Approximate values from a learned model:

ML-HSE06 run on OsSbS(011) surface (space group P2_1/c, monoclinic), from the bulk band edges finished: E_vac − E_VBM = 5.06 eV
ML-HSE06 run on HgSnBe2Li2Se6(100) surface (space group P-1, triclinic), from the bulk band edges finished: E_vac − E_VBM = 6.30 eV
ML-r2SCAN run on S(100) surface (space group Pnnm, orthorhombic), from the bulk band edges finished: E_vac − E_VBM = 5.91 eV
ML-r2SCAN+rVV10 run on BiSBr(100) surface (space group Pnma, orthorhombic), from the bulk band edges finished: E_vac − E_VBM = 6.54 eV
ML-HSE06 run on Al2SrTe4(010) surface (space group Cccm, orthorhombic), from the bulk band edges finished: E_vac − E_VBM = 4.45 eV
ML-r2SCAN+rVV10 run on NiDy2SrSe4F2(100) surface (space group P1, triclinic), from the bulk band edges (remark: 4f levels left out) finished: E_vac − E_VBM = 5.25 eV
ML-HSE06 run on ordered Ge0.9Si0.1(114) surface (space group I-4m2, tetragonal), from the bulk band edges finished: E_vac − E_VBM = 4.92 eV
ML-r2SCAN+rVV10 run on BeHg2MgSe4(100) surface (space group I-42m, tetragonal), from the bulk band edges finished: E_vac − E_VBM = 5.98 eV
ML-r2SCAN run on MoTl2Se4(011) surface (space group P2_1/c, monoclinic), from the bulk band edges finished: E_vac − E_VBM = 5.19 eV
ML-HSE06 run on PtSr4O6(02-21) surface (space group R-3c, rhombohedral), from the bulk band edges finished: E_vac − E_VBM = 4.07 eV
ML-HSE06 run on Mn2TlCs2Cl7(101) surface (space group I4/mmm, tetragonal), from the bulk band edges finished: E_vac − E_VBM = 6.74 eV
ML-r2SCAN+rVV10 run on Cd2LuNaTe4(10-10) surface (space group P-3m1, trigonal), from the bulk band edges finished: E_vac − E_VBM = 5.10 eV
ML-HSE06 run on KScGeS4 (space group P21), (100) surface, from the bulk band edges finished: E_vac − E_VBM = 5.61 eV
ML-HSE06 run on NiGeO3(0001) surface (space group R-3, rhombohedral), from the bulk band edges finished: E_vac − E_VBM = 6.36 eV
ML-HSE06 run on LaSiP3(001) surface (space group P2_1/c, monoclinic), from the bulk band edges finished: E_vac − E_VBM = 5.11 eV
ML-HSE06 run on Al6RbSi2F27(10-10) surface (space group P6_3/mmc, hexagonal), from the bulk band edges finished: E_vac − E_VBM = 11.75 eV